Formula; Theory; Remark; Young's modulus [GPa]
a-(In₂O₃)₀.₃₀₄(B₂O₃)₀.₂₉₆(SiO₂)₀.₄; ML-r2SCAN+rVV10; a learned potential made the glass; 71
non-crystalline Al₂₈.₆La₉.₅Zr₁.₆O₆₀.₃; ML-r2SCAN+rVV10; a learned potential made the glass; 115
amorphous Zr50Cd27Ti23 oxide; ML-r2SCAN+rVV10; a learned potential made the glass; 118
amorphous Al68La32 oxynitride with 47% N; ML-r2SCAN+rVV10; a learned potential made the glass; 125
non-crystalline Sb₉P; ML-r2SCAN+rVV10; a learned potential made the glass; 30.9
amorphous B93N7 at 2.351 g/cm³; ML-r2SCAN+rVV10; a learned potential made the glass; 327
non-crystalline germanium-selenium-sulfur (13 at.% Ge, 38 at.% Se and 49 at.% S); ML-r2SCAN+rVV10; a learned potential made the glass; 11.2
amorphous molybdenum-titanium-phosphorus (73 at.% Mo, 22 at.% Ti and 5 at.% P); ML-r²SCAN; "a learned potential made the glass; the modulus is about 15% above a fully relaxed glass's"; 149
amorphous Co58Ba23Si19; ML-r²SCAN; "a learned potential made the glass; the modulus is about 15% above a fully relaxed glass's"; 51.8
non-crystalline In₁₉.₄Si₁₂.₁Sn₅.₁O₆₃.₄; ML-r2SCAN+rVV10; a learned potential made the glass; 94
non-crystalline germanium-antimony-tellurium-sulfur (28 at.% Ge, 25 at.% Sb, 31 at.% Te and 16 at.% S); ML-r2SCAN+rVV10; a learned potential made the glass; 26.9
amorphous Lu36Hf35Zr29 oxynitride with 49% N; ML-r2SCAN+rVV10; a learned potential made the glass; 140
non-crystalline Nb₁₆.₉La₁₆.₃O₆₆.₈; ML-r2SCAN+rVV10; a learned potential made the glass; 76
non-crystalline Lu₂₃.₆Sr₂₂.₇O₄₄.₅N₉.₁; ML-r2SCAN+rVV10; a learned potential made the glass; 75
non-crystalline Y₃₄.₈Nb₇.₁O₃₄.₃N₂₃.₈; ML-r2SCAN+rVV10; a learned potential made the glass; 110
amorphous As55Zn7Ga38; ML-r2SCAN+rVV10; a learned potential made the glass; 57
amorphous In18Ge18Se64; ML-r2SCAN+rVV10; a learned potential made the glass; 23.1
non-crystalline Al₂₂.₃Y₈.₅Hf₇.₇O₆₁.₅; ML-r2SCAN+rVV10; a learned potential made the glass; 138
amorphous Si59Zr41 oxide; ML-r2SCAN+rVV10; a learned potential made the glass; 79
non-crystalline Si₂₉.₂Y₈.₅Ge₂.₈O₂₄.₄N₃₅; ML-r2SCAN+rVV10; a learned potential made the glass; 152
amorphous Ge15Se64S21; ML-r2SCAN+rVV10; a learned potential made the glass; 11.6
amorphous Fe67Nb16Si10P7; ML-r²SCAN; "a learned potential made the glass; the modulus is about 15% above a fully relaxed glass's"; 151
amorphous Ge37Se24As19S20; ML-r2SCAN+rVV10; a learned potential made the glass; 29.5
amorphous Hf80Si11Al9 oxynitride with 50% N; ML-r2SCAN+rVV10; a learned potential made the glass; 165
amorphous Al38Nb37Ti25 oxide; ML-r2SCAN+rVV10; a learned potential made the glass; 109
amorphous Fe64Zr21Ni5Cr10; ML-r²SCAN; "a learned potential made the glass; the modulus is about 15% above a fully relaxed glass's"; 112
non-crystalline aluminum-molybdenum-boron-nitrogen (55 at.% Al, 20 at.% Mo, 13 at.% B and 12 at.% N); ML-r²SCAN; "a learned potential made the glass; the modulus is about 15% above a fully relaxed glass's"; 153
non-crystalline Al₂₅.₇Hf₈.₉Nb₂.₆O₆₂.₈; ML-r2SCAN+rVV10; a learned potential made the glass; 152
non-crystalline silicon-carbon-oxygen-hydrogen (13 at.% Si, 70 at.% C, 6 at.% O and 11 at.% H, density 2.264 g/cm³); ML-r2SCAN+rVV10; a learned potential made the glass; 185
non-crystalline germanium-tellurium-selenium (32 at.% Ge, 59 at.% Te and 9 at.% Se); ML-r2SCAN+rVV10; a learned potential made the glass; 21.1
non-crystalline Sc₃₇.₆Y₂.₄O₆₀; ML-r2SCAN+rVV10; a learned potential made the glass; 137
non-crystalline Hf₁₅.₉Y₁₂.₄Ti₇.₁O₆₄.₆; ML-r2SCAN+rVV10; a learned potential made the glass; 132